## tetragonal TiPd9Zn2 (P4/mmm)
ML-r²SCAN results
plasma frequency: 4.03 eV

## hexagonal CaPd3In2 (P6/mmm)
ML-r²SCAN results
plasma frequency: 5.20 eV

## tetragonal Mg3TiZnIn (P-4m2)
ML-r²SCAN results
plasma frequency: 3.34 eV

## monoclinic NiPd3Si (Cm)
ML-r²SCAN results
plasma frequency: 4.16 eV

## monoclinic Na3Ba2PdO6 (C2/m)
ML-r²SCAN results
plasma frequency: 0.79 eV

## orthorhombic Eu2CdAs2 (Cmc2_1)
ML-r2SCAN+rVV10 results
plasma frequency: 0.60 eV

## orthorhombic ZrInSn (Cmcm)
ML-r²SCAN results
plasma frequency: 4.33 eV

## orthorhombic Ca2Ag3Ge (Fmmm)
ML-r²SCAN results
plasma frequency: 3.67 eV